Neural-network predictions for materials that may not exist.

[ML-HSE] Au3 Hf4 K5 O12 (space group C2/m): predicted band gap Eg = 3.5 eV
[ML-HSE] Na5 S4 Tl1 (space group C2): predicted band gap Eg = 2.6 eV
[ML-HSE] Cu1 K1 O15 Si12 Te15 (space group P1): predicted band gap Eg = 1.0 eV
[ML-HSE] O19 Re4 Sr7 (space group C2/m): predicted band gap Eg = 0.7 eV
[ML-DD-r2SCANH with spin-orbit coupling] Ba1 Ge1 O9 Si3 (space group P6̄c2): predicted band gap Eg = 8.1 eV
[ML-HSE] C₁₃H₁₃ClFNO₆ (space group P2₁): predicted band gap Eg = 4.5 eV
[ML-HSE] As2 Ho1 Sb3 (space group P4/mbm) (remark: 4f levels left out): predicted band gap Eg = 0.0 eV
[ML-HSE] Ba4LaCrTi4O15 (space group Cmmm): predicted band gap Eg = 2.9 eV
[ML-HSE] Br11 Ca1 Cs3 K3 Nd1 (space group R3̄m) (remark: 4f levels left out): predicted band gap Eg = 5.5 eV
[ML-HSE] C17H16O2 (space group P21): predicted band gap Eg = 3.8 eV
[ML-HSE] Sb2As4Se15 (space group P21/c): predicted band gap Eg = 1.9 eV
[ML-DD-r2SCANH with spin-orbit coupling] Lu1 Ni1 S2 (space group P3m1): predicted band gap Eg = 0.9 eV